Estimates, from a fitted model

compound | ML-estimated electron affinity χ [eV]
chromium hexafluoride (CrF₆): 6.54
Ca₈Mg₃Zn₄P₁₀: 2.31
Nd₀.₆Pr₁.₄O₃: 2.30
BaCu2Sn0.5Ge0.5S4: 3.31